Machine-learning estimates for real and hypothetical materials (not first-principles results)

Task: estimate the ML-r2SCAN+rVV10 result for C₃H₁₀N₂O₃ in P2₁/c.
Answer: electron effective mass m* 3.3 m_e

Task: estimate the ML-r2SCAN+rVV10 result for NaHgAsSe3 in P21/c.
Answer: electron effective mass m* 0.53 m_e

Task: estimate the ML-r2SCAN+rVV10 result for TaO2F in Pnma.
Answer: electron effective mass m* 0.76 m_e

Task: estimate the ML-r2SCAN+rVV10, without spin-orbit coupling, over all directions result for Rb₂Te₂ in P6₃/mmc.
Answer: electron effective mass m* 0.36 m_e

Task: estimate the ML-r2SCAN result for GeTaO₄ in Cmme.
Answer: electron effective mass m* 1.46 m_e

Q: What does ML-r2SCAN+rVV10 give for C₁₂H₈Cl₂O₉Pb₂S₂ in P1̄?
A: The electron effective mass m* is 4.5 m_e.

Task: estimate the ML-r2SCAN+rVV10 result for Ni₁₄H₁₀CdN₁₂S₂ in C2/c.
Answer: electron effective mass m* 1.73 m_e

Task: estimate the ML-r2SCAN+rVV10 result for MgScCsBr6 in P312.
Answer: electron effective mass m* 17.4 m_e

Q: What does ML-r2SCAN give for KLu(CO₃)₂ in C2/c?
A: The electron effective mass m* is 1.19 m_e.

Q: What does ML-r2SCAN+rVV10 give for CsRbPdBr4 in Pmmm?
A: The electron effective mass m* is 0.93 m_e.

Task: estimate the ML-r2SCAN+rVV10 result for KPdPaSe3 in Cmcm.
Answer: electron effective mass m* 16.4 m_e

Q: What does ML-r2SCAN+rVV10 give for SrPb₂(FeO₃)₂ in P3̄?
A: The electron effective mass m* is 1.83 m_e.

Q: What does ML-r2SCAN+U give for Fe₂GaS₂(BS₃) in P1?
A: The electron effective mass m* is 5.4 m_e.

Q: What does ML-r2SCAN+rVV10 give for Zn₂AlPTe₂ in Cmc2₁?
A: The electron effective mass m* is 0.38 m_e.

Task: estimate the ML-r2SCAN result for Gd₂YBiSe₃O₃ in P1̄.
Answer: electron effective mass m* 0.78 m_e

Q: What does ML-r2SCAN+rVV10 give for RbSrF₃ in Pm3̄m?
A: The electron effective mass m* is 0.50 m_e.

Q: What does ML-r2SCAN give for Nd₃YB₁₂O₂₄ in C2/c?
A: The electron effective mass m* is 5.4 m_e.

Q: What does ML-r2SCAN+U give for Tl₂UIBr₅ in Cm?
A: The electron effective mass m* is 13.8 m_e.

Q: What does ML-r2SCAN+rVV10 give for RaZn₃Se₄ in P3₁21?
A: The electron effective mass m* is 0.175 m_e.

Q: What does ML-r2SCAN+rVV10 give for C₁₄H₁₅N₃OS in P2₁?
A: The electron effective mass m* is 6.3 m_e.

Q: What does ML-r2SCAN+rVV10 give for Si₄H₁₈CaCl₂O₈ in C2/c?
A: The electron effective mass m* is 1.09 m_e.

Task: estimate the ML-r2SCAN+rVV10 result for Cu4As5P5Pb in C2/c.
Answer: electron effective mass m* 0.35 m_e

Q: What does ML-r2SCAN give for SrAu₂O₄ in I4₁/a?
A: The electron effective mass m* is 3.0 m_e.

Task: estimate the ML-r2SCAN result for LiNaV₂O₆ in C2/c.
Answer: electron effective mass m* 7.6 m_e

Task: estimate the ML-HSE06 with spin-orbit coupling where it matters, over all directions result for Y₂Tm₃P₅S₅ in P1 (carriers: electrons).
Answer: electron effective mass m* 0.40 m_e

Q: What does ML-r2SCAN+rVV10 give for In2ZrBr4Cl2 in C2/m?
A: The electron effective mass m* is 1.54 m_e.

Task: estimate the ML-r2SCAN result for Cd₄BeTe₅ in Immm.
Answer: electron effective mass m* 0.155 m_e

Q: What does ML-r2SCAN+U give for K₂GaBiO₄ in P2₁/c?
A: The electron effective mass m* is 1.23 m_e.

Task: estimate the ML-r2SCAN+U result for Na₁₀Zn₂Ni₃C₅O₂₀ in P1̄.
Answer: electron effective mass m* 8.3 m_e

Task: estimate the ML-HSE06 with spin-orbit coupling where it matters, over all directions result for La6MoO12 in R-3.
Answer: electron effective mass m* 8.4 m_e

Q: What does ML-r2SCAN give for Li₂SiN₂ in I4̄2d?
A: The electron effective mass m* is 0.60 m_e.

Task: estimate the ML-r2SCAN result for ZnH₂ in P4₂/nmc.
Answer: electron effective mass m* 0.36 m_e